Predictions of a model fitted to DFT for real and hypothetical materials (not simulated directly).

ML-r2SCAN predicts that Sc2ZrCu [Cmcm] has an average interband ε₂ between 800 and 2500 nm of 40.8.

ML-r2SCAN gives LaZrTiRh [F-43m] an average interband ε₂ between 800 and 2500 nm of 49.0.

ML-r2SCAN predicts that CaCu7Ge8As7P [P3m1] has an average interband ε₂ between 800 and 2500 nm of 12.2.

ML-r2SCAN gives Ba2Co4Zn5 [Fmmm] an average interband ε₂ between 800 and 2500 nm of 33.3.

ML-r2SCAN predicts that Cr9PdN7 [P-6] has an average interband ε₂ between 800 and 2500 nm of 34.3.

ML-r2SCAN gives Ce9Ti6Zn9Si6C4 [P1] an average interband ε₂ between 800 and 2500 nm of 31.9.

ML-r2SCAN predicts that Nb2Al6Tl3Cu3Au [P-6m2] has an average interband ε₂ between 800 and 2500 nm of 42.2.

ML-r2SCAN predicts that ThZn5Cu2 [Immm] has an average interband ε₂ between 800 and 2500 nm of 46.8.

ML-r2SCAN gives Ac9Ho3Ir8F12 [Cmcm] an average interband ε₂ between 800 and 2500 nm of 6.4.

ML-r2SCAN predicts that V2Pd6Cu [Fmmm] has an average interband ε₂ between 800 and 2500 nm of 53.7.

ML-r2SCAN predicts that Pt3Ga [P4/mbm] has an average interband ε₂ between 800 and 2500 nm of 35.3.

ML-r2SCAN gives La2Au2SnGe [P3m1] an average interband ε₂ between 800 and 2500 nm of 23.9.

ML-r2SCAN predicts that LiSrGe2 [Pnma] has an average interband ε₂ between 800 and 2500 nm of 9.2.

ML-r2SCAN gives LuRh3Ca2 [P6mm] an average interband ε₂ between 800 and 2500 nm of 35.5.

ML-r2SCAN predicts that Sr7ZrInGa14 [P4mm] has an average interband ε₂ between 800 and 2500 nm of 31.7.

ML-r2SCAN gives Pd8SbSe2 [C2/m] an average interband ε₂ between 800 and 2500 nm of 38.4.

ML-r2SCAN gives Zn6Ga5In [Immm] an average interband ε₂ between 800 and 2500 nm of 44.5.

ML-r2SCAN predicts that IrSnGe [C2/m] has an average interband ε₂ between 800 and 2500 nm of 28.0.

ML-r2SCAN gives Ba6Sr6Mg4Sc2Cu9 [I4/mmm] an average interband ε₂ between 800 and 2500 nm of 33.5.

ML-r2SCAN gives ClMg13 [R3] an average interband ε₂ between 800 and 2500 nm of 83.3.

ML-r2SCAN gives Mg2Pd4PtSb3 [P-4m2] an average interband ε₂ between 800 and 2500 nm of 33.9.

ML-r2SCAN predicts that Ti2NbPd8 [C2/m] has an average interband ε₂ between 800 and 2500 nm of 40.0.

ML-r2SCAN predicts that Y3Zr2Fe3 [Immm] has an average interband ε₂ between 800 and 2500 nm of 35.2.

ML-r2SCAN predicts that Ga2In2Ge [C2/c] has an average interband ε₂ between 800 and 2500 nm of 92.5.